This document contains no calculations or measurements, only machine-learned estimates of what each named method would give. Some random noise has been added.

For the Ag(111)/IrO2(110) interface after the addition of 12.2 S atoms per square nanometre (remark: this method has passed no lab check, and failed one on pairs that react), the interfacial work of separation expected from ML-predicted r2SCAN+rVV10 is about 0.92 J/m^2.
For a single Ag interstitial at the interface between GdSi2 and Si(001) (remark: an idealized interface), the ML-predicted r²SCAN segregation energy per atom (most stable interface position minus a position inside the semiconductor) is about -2.9 eV.
For the relaxed work of adhesion for a film of Ag(111) on ZrO2-terminated BaZrO3(001) with 10.2 atoms of P per square nanometre at the interface (remark: this method failed a lab check: a work of adhesion's change between two substrates), the ML-predicted r2SCAN+rVV10 value is 0.55 J/m^2.
Density functional theory with ML-predicted r²SCAN puts the dopant segregation energy for Zn substituting for Ge at the interface of a-La2O3 on Ge(001) (remark: an idealized interface; a learned potential made the glass) at about -0.74 eV.
At the ML-predicted HSE level, the binding energy of the complex for neutral defects (energy released on pairing) for the H-Be pair (Hᵢ–Be_Si) in zinc-blende Si₀.₅Ge₀.₅ (an ordered alloy) is 2.1 eV.
In the case of an overlayer of Bi(0001) on Ti-terminated Ti2AlN(0001) with N impurities at 7.4e14 cm⁻² at the buried interface (remark: this method has passed no lab check, and failed one on pairs that react), the film-substrate work of separation (including relaxation, with the impurity remaining on the surface where it is more stable) from ML-predicted r2SCAN+rVV10 is about 0.6 J/m^2.
What does ML-predicted HSE give for the binding energy (positive if they attract) (between neutral defects) of the complex formed by a substitutional carbon impurity at the aluminum site and a sodium interstitial in 2H-aluminium nitride? 1.9 eV.
The ML-predicted HSE value of the binding energy of the complex (neutral defects, energy released on pairing) for the Sr_Si-La_Si associate in diamond cubic silicon is 2.2 eV.
The ML-predicted HSE value of the binding energy E_b (energy cost of separating the pair) for neutral defects for S_F–Ti_i in fluorite CaF2 is about 6.59 eV.
For the Co(Si)–Nb(Si) center in zincblende Si0.5Ge0.5 (alloy with ordered site occupancy), the binding energy for neutral pair from neutral constituents (energy released on pairing) at the ML-predicted HSE level of theory is 1.5 eV.
Method: ML-predicted HSE; property: E<sub>b</sub> (isolated defects minus complex) for neutral defects; structure: P on Ge's site next to interstitial Au in diamond-cubic Ge (Fd-3m); value: 0.81 eV.
For reference, the ML-predicted r2SCAN+rVV10 work of separation (relaxed separated slabs minus the joined interface, per unit area, with the impurity on its preferred side) for the Y(0001)/HfC(001) junction incorporating 7.5 atoms/nm² of P (remark: this method has passed no lab check, and failed one on pairs that react) is about 1.89 J/m^2.
Checked the ML-predicted HSE binding energy (separated minus paired, all defects neutral) for substitutional C on the S site next to Hf occupying one Mo site in MoS2 monolayer and got 0.86 eV.
In ML-predicted r²SCAN, the segregation energy (final minus initial energy as the dopant leaves the semiconductor interior for the best interface site) associated with the YSb/Ge(001) heterointerface hosting a substitutional Sb atom (remark: an idealized interface) is -1.6 eV.
For an interface between a-Al2O3 and Si(001) containing P substituting for Si (remark: an idealized interface; a learned potential made the glass), we find the ML-predicted r²SCAN segregation energy (minimum dopant energy over interface sites minus its energy within the semiconductor) to be -1.0 eV.
